Predictions of a model fitted to DFT for materials that may not exist (not calculations).

compound & space group & method & direct absorption at 589 nm [per μm] \\
\hline
VN2Br2 & P-1 & ML-r²SCAN+rVV10 shifted to the HSE06 gap & 0 \\
Sm3As5O12 & I-43m & ML-r²SCAN shifted to the HSE06 gap & 0 \\